Surrogate-model predictions.

When CoAl(110) deposited on YPO4(100) is calculated with ML-r2SCAN+rVV10 (remark: this method failed a lab check), the work of separation W_sep is 0.8 J/m². When NiAl(110) deposited on WO3(010) is calculated with ML-r2SCAN+rVV10 (remark: this method failed a lab check), the work of separation W_sep is 0.9 J/m². We ran ML-r2SCAN+rVV10 on Pt3Sn(111) deposited on YSi(010) (remark: this method failed a lab check) and found that its work of separation W_sep is 3.1 J/m². We ran ML-r2SCAN+rVV10 on Ru(0001) deposited on B-ended TaB2(0001) (remark: this method failed a lab check) and found that its work of separation W_sep is 4.6 J/m². We ran ML-r2SCAN+rVV10 on V(110) on Ta-ended TaB2(0001) (aluminium diboride structure) (remark: this method failed a lab check) and found that its work of separation W_sep is 5.5 J/m². We ran ML-r2SCAN+rVV10 on Cd(0001) deposited on LaAlO3(10−10) (remark: this method failed a lab check) and found that its work of separation W_sep is 0.6 J/m². When Ca(001) deposited on Ti2N(101) is calculated with ML-r2SCAN+rVV10 (remark: this method failed a lab check), the work of separation W_sep is 1.7 J/m². We ran ML-r2SCAN+rVV10 on CuZn(110) deposited on quartz-type GeO2(0001) (remark: this method failed a lab check) and found that its work of separation W_sep is 0.3 J/m². When Zr(0001) deposited on Nb2C(01−11) is calculated with ML-r2SCAN+rVV10 (remark: this method failed a lab check), the work of separation W_sep is 4.0 J/m². When Cu(001) deposited on Mo5Si3(101) is calculated with ML-r2SCAN+rVV10 (remark: this method failed a lab check), the work of separation W_sep is 3.6 J/m². When Cd(0001) deposited on N-ended Ti3AlN(111) is calculated with ML-r2SCAN+rVV10 (remark: this method failed a lab check), the work of separation W_sep is 1.4 J/m². When Os(0001) on VC(110) (rock salt structure) is calculated with ML-r2SCAN+rVV10 (remark: this method failed a lab check), the work of separation W_sep is 5.5 J/m². We ran ML-r2SCAN+rVV10 on Ir(001) deposited on Co-ended CoSi(111) (remark: this method failed a lab check) and found that its work of separation W_sep is 4.7 J/m². When TiN(001) deposited on IrO2(110) is calculated with ML-r2SCAN+rVV10 (remark: this method failed a lab check), the work of separation W_sep is 3.0 J/m². When Sn(100) deposited on Ta2B(101) is calculated with ML-r2SCAN+rVV10 (remark: this method failed a lab check), the work of separation W_sep is 3.0 J/m². When Ag(111) on MoC(10−11) (tungsten carbide structure) is calculated with ML-r2SCAN+rVV10 (remark: this method failed a lab check), the work of separation W_sep is 2.3 J/m². We ran ML-r2SCAN+rVV10 on Sn(100) deposited on Ti-ended Ti3AlC2(0001) (remark: this method failed a lab check) and found that its work of separation W_sep is 3.4 J/m². We ran ML-r2SCAN+rVV10 on Bi(0001) deposited on Hf-ended SrHfO3(101) (remark: this method failed a lab check) and found that its work of separation W_sep is 0.5 J/m². We ran ML-r2SCAN+rVV10 on RuAl(110) deposited on MgO(110) (remark: this method failed a lab check) and found that its work of separation W_sep is 2.1 J/m². We ran ML-r2SCAN+rVV10 on RuAl(110) deposited on Li2SiO3(100) (remark: this method failed a lab check) and found that its work of separation W_sep is 0.6 J/m². When Ta(110) deposited on RuB2(210) is calculated with ML-r2SCAN+rVV10 (remark: this method failed a lab check), the work of separation W_sep is 4.8 J/m². When Ni(111) deposited on LaOBr(001) is calculated with ML-r2SCAN+rVV10 (remark: this method failed a lab check), the work of separation W_sep is 0.5 J/m². When Zn(0001) deposited on Ti-ended Ti2GaC(0001) is calculated with ML-r2SCAN+rVV10 (remark: this method failed a lab check), the work of separation W_sep is 3.5 J/m². When Co(0001) deposited on PdSi(011) is calculated with ML-r2SCAN+rVV10 (remark: this method failed a lab check), the work of separation W_sep is 3.3 J/m².